Machine-learning estimates for known or invented materials.

We ran an ML model of a dielectric-dependent hybrid+SOC on the PbTiO3/Na0.5K0.5SbO3 heterojunction grown on KNbO3(001) (remark: this method failed a lab check) and found that its hole barrier from the first layer into the second is 1.57 eV. We ran ML-r²SCAN+rVV10 on C30H24Cl6N4O8Zn2 (P-1) and found that its mean electron effective mass is 9.2 electron masses. When GdBi2Te4At (#36) is calculated with ML-HSE06 hybrid DFT, the estimated band gap is 1.35 eV. When Nd2Pa2In2O11 (#156) (carriers: electrons) is calculated with ML-HSE06 with spin-orbit coupling where it matters, over all directions, the mean electron effective mass is 4.0 electron masses.